These calculated values have been blurred a little, so none is exact

α-Al2O3, first-neighbour pair formed by C occupying one O site and N substituting for O
functional: approximate HSE06
remark: C_O–N_O(+5) may not be converged; C_O(+4) may not be converged
energy gain upon C_O(+4) + N_O(+1) → C_O–N_O(+5): 3.14 eV

tetragonal SrTiO3 in I4/mcm, Na at a site normally held by Sr directly beside a vacancy on the Sr sublattice
functional: approximate HSE06
remark: sensitive to the host's soft mode; the perfect host can distort, which the reference lacks; the host may rearrange around Na_Sr–v_Sr(0); the host may rearrange around v_Sr(0)
binding energy in the neutral charge state: 0.33 eV

InGaZnO4 in P2/m, nearest-neighbour configuration of a vacancy left by a missing In atom and Zn substituting for Ga, an ordered alloy
functional: approximate HSE06
remark: Zn_Ga–v_In(+1) can rearrange into a lower defect; the host may rearrange around Zn_Ga–v_In(+1); a lower state of Zn_Ga–v_In(+1) may be missing; Zn_Ga–v_In can rearrange into a lower defect; the host may rearrange around v_In(0)
binding energy (positive if they attract) (Zn_Ga(+1) + v_In(0) → Zn_Ga–v_In(+1)): 1 eV

C in Fd-3m, complex of arsenic substituting for carbon and a carbon atom at an interstitial site
functional: approximate HSE06
energy lowering upon pairing, As_C(0) + C_i(-1) → As_C–C_i(-1): 4.88 eV

polar orthorhombic HfO2, strontium on the hafnium site beside lanthanum in place of one hafnium atom
functional: approximate HSE06
remark: the host may rearrange around La_Hf–Sr_Hf(0)
E_B (neutral): 0.25 eV

wurtzite GaN, Cd_Ga-Li_i pair
functional: approximate HSE06
fixed-charge binding energy for Cd_Ga(-1) + Li_i(+1) → Cd_Ga–Li_i(0): 0.44 eV

zinc-blende GaAs, O substituting for As next to Sn replacing a Ga atom
functional: approximate HSE06
binding energy (Fermi level at the valence band's top): -0.29 eV

monoclinic ZrO2, one Sr atom in place of a host Zr atom as a nearest neighbour of Mg at a site normally held by Zr
functional: approximate HSE06
remark: the host may rearrange around Mg_Zr–Sr_Zr(-2)
pair binding energy (Mg_Zr(0) + Sr_Zr(-2) → Mg_Zr–Sr_Zr(-2)): 1.31 eV